Compound, Symmetry, Case, Method, Remark, Result
Pt (001)/ScB2 (10−11) interface, -, -, ML-r2SCAN+rVV10, this method failed a lab check, interfacial work of separation 4.78 J/m2
Ru2MnAu, Fm-3m, "Mn and Au on each other's sites, charge: 0", ML-r²SCAN, -, site-exchange energy for two neighboring atoms 0.13 eV
NiCr2Se4, "Fd-3m, #227", "neutral nickel vacancy (V(Ni)), Ni-rich regime", ML-r2SCAN+rVV10, -, formation enthalpy 1.05 eV
SrZnAsCl, P4/nmm, "Li on Sr's site, in the growth that favours it most", ML-r2SCAN with HSE06 band edges, further charges may be stable, defect formation energy E^f for a mid-gap Fermi level 0.46 eV